Learned estimates of DFT results for real and hypothetical materials (not calculations)

With ML-r2SCAN meta-GGA, we obtain for Pt$_2$CuSc (P4/nmm, tetragonal) an electrical resistivity at 300 K of 8.7 micro-ohm cm. With ML-r²SCAN and r²SCAN+rVV10, we obtain for Sn$_2$Tl$_7$KS$_8$ (Cc, monoclinic) a static relative permittivity of 22.3. Calculations on ULi$_2$Br$_6$ (P$\bar{3}$1c, trigonal) with ML-r²SCAN+rVV10 yield an electron effective mass of 20.9 m₀. With ML-HSE06 on a learned potential's paths, we obtain for interstitial vanadium diffusion in Al$_{18}$In$_{17}$VP$_{36}$ (Pm, monoclinic) (ion charge: 3, path: the easiest) an activation barrier for hopping of 1.41 eV. With ML-HSE06 hybrid DFT, we obtain for a (010)-oriented VMgBiO$_5$ surface (P$\bar{1}$, triclinic) (from the bulk band edges) an ionization energy of 8.41 eV. Calculations on a (0001)-oriented PdCo$_2$O$_4$ surface (P$\bar{3}$m1, trigonal) with ML-r2SCAN meta-GGA yield a surface energy σ of 0.09 J m⁻². Calculations on the (1-20) surface of TiV2O5 (P-1) with ML-r²SCAN+U+rVV10 yield an ionization energy of 4.96 eV. Calculations on Zn$_4$Os$_2$O$_9$H$_2$ (R3m, rhombohedral) with ML-r2SCAN meta-GGA yield an electron effective mass of 3.9 m₀. Calculations on V and Ca on each other's sites in CaV2O6 (C2/m) (charge: 0) with ML-r2SCAN meta-GGA yield an energy required to interchange two atoms on nearby lattice sites of 3.46 eV. Calculations on a (001)-oriented Sc$_2$GaInSb$_4$ surface (I$\bar{4}$2m, tetragonal) with ML-r²SCAN+rVV10 yield an ionization energy of 5.03 eV. Calculations on Y$_2$Ba$_3$F$_{12}$ (P4/mbm, tetragonal) with ML-r2SCAN meta-GGA yield an electron effective mass of 0.77 m₀. Calculations on HfTe$_2$/monolayer WS$_2$ with ML-r²SCAN+rVV10 yield a work of separation without relaxation of 0.26 J m⁻². Calculations on Ti(0001) deposited on ZnTiO$_3$(10$\bar{1}$4) with ML-r²SCAN+rVV10 (remark: this method failed a lab check) yield an interfacial cleavage energy of 3.43 J m⁻². Calculations on In$_{0.25}$Ga$_{0.75}$As$_{0.3125}$Sb$_{0.6875}$/In$_{0.75}$Ga$_{0.25}$As, pseudomorphic on In$_{0.875}$Al$_{0.125}$As(001) with ML-HSE06+SOC (remark: this method failed a lab check) yield an E$_c$(second layer) - E$_c$(first layer) of -0.52 eV. Calculations on RhZr on amorphous ZrO2 with ML-r2SCAN meta-GGA (remark: a learned potential made the glass; this method failed a lab check) yield a Φ$_m$,eff of 3.79 eV. With ML-r²SCAN+rVV10, we obtain for glassy Ge$_{0.21}$Te$_{0.56}$Se$_{0.23}$ (remark: a learned potential made the glass) a mass density (ρ) of 5.09 g/cm³.